Estimates, from a fitted model

# ML-estimated Debye temperature [K]; ML-estimated bulk modulus K [GPa]; ML-estimated T_m [K]; ML-estimated elastic modulus [gigapascals]; ML-estimated heat of formation [eV per atom]
Sr2Ga2S: 291 48.0 1431 72 -1.12
Ba2Lu: 117 14.3 1042 19 0.03
Ru2Y: 263 174 2009 120 -0.26
Al4LaPtSi2: 400 106 1613 140 -0.69
AgAlNd: 238 72 1250 77 -0.43
Ba0.37Sr0.63Pb3: 131 35.6 975 47 -0.44
SnRh3: 314 215 1763 210 -0.33
Mn0.36Ir1.64AlB2: 413 239 1713 270 -0.51
Cl6H8N2Re: 227 15.0 479 20 -0.68
Ca0.1Sn0.9Se: 203 39.9 1053 49 -0.57
In2O4Zn: 431 168 2098 170 -1.89
Ni2Te2Tl (I4/mmm, #139): 160 42.2 1016 45 -0.21
ErFe2Se2: 240 67 1554 80 -0.91
BiIrPr: 192 108 1714 100 -0.74
BaTi0.9Cu0.1SiO5: 468 108 1733 140 -3.27
EuCo2Ga9: 296 84 1036 120 -0.37